ML-DFT-r2SCAN predicts that CaLaNi6Pd2B2 (P6/mmm) has a shear elastic modulus of 67 GPa.
ML-DFT-r2SCAN predicts that amorphous ZrO2 with a Ta3Ti overlayer, with 7 interfacial O atoms per nm² (remark: a learned potential made the glass; this method failed a lab check) has an effective gate work function φm,eff of 3.84 eV.
ML-rev-vdW-DF2 predicts that Na3Ca2PaS6 (C2/m) has a formation energy per atom of -1.81 eV/atom.
ML-r2SCAN+rVV10 predicts that arsenene monolayer supported on TaN(110) has an unrelaxed work of separation W_sep of 3.05 J/m2.
ML-DFT-r2SCAN predicts that Y6AlAg6Sn6Pd(101) surface (I212121) has a WF of 3.89 eV.
ML-DFT-HSE06 gives As2H11C9N4Cl (P1) a predicted band gap of 3.69 eV.
ML-RPBE gives Hf2MoRu(311) surface (Fm-3m) a ΔE_N (RPBE) of -2.05 eV.
ML-PBEsol + spin-orbit coupling gives MgRh5 (P6/mmm) a ρ(300 K) of 22.8 μΩ cm.
ML-r2SCAN+rVV10 with HSE06 band edges predicts that Hf-terminated SrHfO3(101) (orthorhombic perovskite structure) covered by Cu3Au(111) has an n-type Schottky barrier of 2.77 eV.
ML-r2SCAN+rVV10 with HSE06 band edges gives Pm-3m TmAu(110) on Fm-3m BaF2(111), fit 3 (remark: this method failed a lab check; 4f levels left out) an n-type Schottky barrier of 1.56 eV.
ML-DFT-r2SCAN gives Sn3CoO8(10-14) surface (R-3m) a surface energy of 1.09 J/m2.
ML-DFT-r2SCAN gives KInGe2O6 (P-421c) an electron effective mass of 0.37 m_0.